At the ML-r2SCAN level, MnGa2S4 in I-42m, #121 shows an average electron effective mass of 0.3 m_0.

According to ML-r2SCAN, PdNbTaO6 in P4_2nm, #102 has an average electron effective mass of 3 m_0.

According to ML-r²SCAN+rVV10, Ba7H7MgNO6 in C2/c has an average electron effective mass of 1.8 m_0.

According to ML-r²SCAN+rVV10, PaBr3 in P-1, #2 has an average electron effective mass of 2.7 m_0.

At the ML-r²SCAN+rVV10 level, PtI4Br2ClO in P21/c shows an average electron effective mass of 1.7 m_0.

According to ML-r2SCAN, La2YWO3N3 in P2_1, #4 has an average electron effective mass of 1.6 m_0.

According to ML-r2SCAN, MnHP2O7 in P21/c has an average electron effective mass of 5 m_0.

According to ML-r2SCAN, Sr2LaBiO6 in C2/m, #12 has an average electron effective mass of 0.7 m_0.

According to ML-r²SCAN+rVV10, LaY3In4Te2N6 in P-1, #2 has an average electron effective mass of 0.6 m_0.

At the ML-r2SCAN level, ZnAl2Te4 in I-42m shows an average electron effective mass of 0.4 m_0.

According to ML-r²SCAN+rVV10, Cr2S2ICl in Pmm2, #25 has an average electron effective mass of 0.7 m_0.

According to ML-r²SCAN+rVV10, Rb2PoI6 in Fm-3m, #225 has an average electron effective mass of 0.3 m_0.